Estimated by a model fitted to DFT

Formula  Space group  System  Theory  Result
ZrO2  P42/nmc  Fe migration by the interstitial mechanism, tetragonal, charge +3  estimated HSE06 hybrid DFT  migration barrier 2.2 eV
monoclinic hafnium dioxide  P2₁/c  P substituting for Hf next to interstitial O (P_Hf–Oᵢ)  surrogate HSE06 hybrid DFT  binding energy (positive if they attract) (P_Hf(+1) + O_i(-2) → P_Hf–O_i(-1)) 1.37 eV